Estimates, from a fitted model

Table. ML-estimated band gap [eV].
Fe2OsCl8: 2.31
EuMg₂N₁.₂P₀.₈: 1.18
LaHf₃N₅ (P2₁2₁2₁): 1.90
Mn0.3Zn0.7O: 2.98
In₁.₄Ga₀.₆HgSe₄ (I4̄): 1.61
Sm₃Ti₃Bi₃Pt₆O₂₉: 1.76
Rb4Ba0.03Pb0.97Se3: 2.05
Sr₆Rh₅O₁₅: 0.53